Estimates, from a fitted model

> what's the room-temperature ML-estimated volume per atom of Mg2GeF2?
14.8 Å³
> what's the room-temperature ML-estimated volume per atom of RbGdZn0.99Hg0.01Te3?
34 Å³
> what's the room-temperature ML-estimated volume per atom of LiGa0.1In0.9As2O7?
12.3 Å³
> what's the room-temperature ML-estimated volume per atom of Na3Nb2S11?
22 Å³